## CSn<sub>2</sub> (Fddd), neutral vacant carbon site, C-rich
ML-r2SCAN results
E<sub>f</sub>: 1.62 eV

## TcTi on amorphous ZrO2
ML-r2SCAN results
remark: a learned potential made the glass; this method failed a lab check
eWF: 3.96 eV

## Al<sub>4</sub>Se<sub>3</sub>S (P6<sub>3</sub>mc)
ML-r²SCAN+rVV10 results
isotope-pure κ<sub>ph</sub> at T = 300 K, averaged over directions (BTE, r2SCAN): 23.8 W m-1 K-1

## Ru(0001) on Sb2O3(100) (valentinite structure)
ML-r²SCAN+rVV10 with HSE06 band edges results
Φ<sub>Bn</sub>: 1.24 eV

## Pd<sub>3</sub>Te (Cmcm)
ML-r2SCAN results
compression modulus: 126 GPa

## Ba2SrIn6Sn2Sb (R3m), (10-14) surface
ML-r2SCAN results
work function Φ: 3.57 eV

## (1 1 0) LiAg<sub>2</sub>SbS<sub>4</sub> surface (I-4), from the bulk band edges
ML-r²SCAN+rVV10 results
ionisation energy: 6.26 eV

## CdGa4Sb4Se (R3m), Li on Cd's site
ML-r²SCAN+rVV10 with HSE06 band edges results
remark: further charges may be stable
trap level E<sub>t</sub> − E<sub>v</sub> (0/−1): 0.02 eV